compound & space group & case & theory & remark & transition level above valence band (+1/0) [eV] \\
\hline
Mn$_{2}$ZnCdTe$_{4}$ & C2 & point defect Te$_{Cd}$ & ML-r²SCAN+rVV10 with HSE06 band edges & further charges may be stable & 0.51 \\
Bi$_{2}$AsS$_{2}$ & C2/m & point defect Ni$_{i}$ & ML-r²SCAN+rVV10 with HSE06 band edges & further charges may be stable & 0.42 \\
ordered Sr$_{0.8}$Ca$_{0.2}$O & I4/m & point defect C$_{O}$ & ML-r²SCAN with HSE06 band edges & further charges may be stable & 2.20 \\
Ge$_{3}$Te$_{2}$O$_{12}$ & R-3 & point defect Cl$_{O}$ & ML-r²SCAN with HSE06 band edges & further charges may be stable & 3.44 \\
V$_{2}$O$_{5}$ & Cmcm & point defect F$_{O}$ & ML-DD-RSH-CAM & further charges may be stable & 2.46 \\
Li$_{8}$TiO$_{6}$ & P6$_{3}$cm & point defect Nb$_{Ti}$ & ML-hybrid DFT (HSE06) & further charges may be stable & 4.45 \\
SrCu2GeSe4 & P3221 & Sb on Ge's site & ML-hybrid DFT (HSE06) & further charges may be stable & 0.89 \\
K2NaLiSe2 & Ibam & Na on Li's site & ML-hybrid DFT (HSE06) & further charges may be stable & 0.15 \\
ZnZrN2 & R-3m & interstitial Zr & ML-r²SCAN with HSE06 band edges & further charges may be stable & 2.15 \\
YAgMgF$_{6}$ & P4$_{2}$nm & point defect Ti$_{Y}$ & ML-r²SCAN with HSE06 band edges & further charges may be stable & 2.90 \\
HgPSe$_{2}$S & P-1 & point defect H$_{i}$ & ML-hybrid DFT (HSE06) & further charges may be stable & 1.53 \\
Zn2Cd3Se4S & P2/m & interstitial Se & ML-hybrid DFT (HSE06) & further charges may be stable & 0.31 \\
SrCuScSe$_{2}$S & Cmcm & point defect La$_{Sr}$ & ML-r²SCAN with HSE06 band edges & further charges may be stable & 1.59 \\
MgZnO2 & Pmc21 & Ni on Mg's site & ML-hybrid DFT (HSE06) & further charges may be stable & 1.31 \\
Ag2CdGeTe3Se & Cm & Sb on Te's site & ML-hybrid DFT (HSE06) & further charges may be stable & 0.03 \\
CuMg$_{2}$InS$_{4}$ & I-42m & point defect F$_{S}$ & ML-r²SCAN with HSE06 band edges & further charges may be stable & 1.54 \\